Surrogate-model predictions

4H-SiC, O-Sc pair (OC–ScSi) by surrogate HSE06 -> pair binding energy (neutral pair from neutral constituents, isolated defects minus complex) 3.86 eV
α-Al2O3 in R-3c, C-Fe pair (CAl–FeAl) by ML-HSE06 -> pair binding energy (C_{Al}^{3-} + Fe_{Al}^{-} ⇌ (C_{Al}–Fe_{Al})^{4-}, isolated defects minus complex) 0.53 eV